Li3Nb4IrO16 (space group Cm, monoclinic) by ML-HSE06 => birefringence 0.319
Ba2Cu(BSe3)2 (space group C2/m) by ML-r2SCAN and HSE06 => birefringence 0.763
CuMg2F6 (space group P4_2/mnm, tetragonal) by ML-r2SCAN and HSE06 => birefringence 0.020
LaSbO4 (space group Pnc2) by ML-r²SCAN => birefringence 0.072
Ca2FeO3I (space group P4/nmm, tetragonal) by ML-HSE06 => birefringence 0.085
ZnInON (space group Pmc2_1, orthorhombic) by ML-r²SCAN => birefringence 0.103
Sn(AsF6)F (space group P-1) by ML-r²SCAN => birefringence 0.051
InO(NO3) (space group Pcca, orthorhombic) by ML-HSE06 => birefringence 0.071
Na9NS3 (space group Pm-3m) by ML-r²SCAN => birefringence 0.000
Dy2GePdWO9 (space group P1, triclinic) by ML-r²SCAN => birefringence 0.183
Th2Np3Ag5Se10 (space group I4/mmm, tetragonal) by ML-HSE06 => birefringence 0.159
PuO2Cl2 (space group Pnma) by ML-r2SCAN+U and HSE06 => birefringence 0.222
Li3LaTi2FeCu2O10 (space group R3m, rhombohedral) by ML-HSE06, on the structure from r2SCAN+U, of the electrons alone, at long wavelengths => birefringence 0.139
Sr2Y2SbTeAsSe (space group R3m, rhombohedral) by ML-r2SCAN and r2SCAN+rVV10 => birefringence 0.221
Rb2MgV4O12 (space group P-31m) by ML-HSE06 => birefringence 0.160
ordered Ca0.25Sr0.75TiO3 (space group Imm2, orthorhombic) by ML-HSE06 => birefringence 0.022
SiN2 (space group P2_1/m, monoclinic) by ML-r2SCANh, of the electrons alone, at long wavelengths => birefringence 0.134
SrV2O2F8 (space group P-1, triclinic) by ML-r2SCAN and r2SCAN+rVV10 => birefringence 0.107
RbPaAs2 (space group Pccm, orthorhombic) by ML-r2SCAN and r2SCAN+rVV10 => birefringence 1.038
NaSmSe2 (space group R-3m, rhombohedral) by ML-r2SCAN and r2SCAN+rVV10 => birefringence 0.314
CaYCuTe2Se (space group Cmcm, orthorhombic) by ML-r2SCAN and r2SCAN+rVV10 => birefringence 0.104
Ba2CuWO6 (space group I4/mmm, tetragonal) by ML-r2SCAN+U and HSE06 => birefringence 0.121
NaNbN2 (space group P21/c) by ML-r2SCAN and r2SCAN+rVV10 => birefringence 0.676
Ca4TaC4O10 (space group Pbca, orthorhombic) by ML-HSE06 => birefringence 0.071
NaSrSnNbO6 (space group P2_1, monoclinic) by ML-r2SCAN and r2SCAN+rVV10 => birefringence 0.015
Ba2CuNi2F10 (space group P4_2/mnm, tetragonal) by ML-HSE06 => birefringence 0.021
CaGd3Fe3TiO12 (space group R3, rhombohedral) by ML-HSE06 => birefringence 0.046
HgAg2TiS4 (space group I-42m) by ML-r²SCAN => birefringence 0.102
K2PbSi3O9 (space group I-4m2, tetragonal) by ML-r²SCAN => birefringence 0.018
Mg(VO)2(AsO4)2 (space group P2_1/c, monoclinic) by ML-r2SCAN+U and HSE06 => birefringence 0.156
BaAl2O4 (space group P2_1/c, monoclinic) by ML-r²SCAN => birefringence 0.016
ArSe2 (space group P2, monoclinic) by ML-r2SCAN and r2SCAN+rVV10 => birefringence 0.768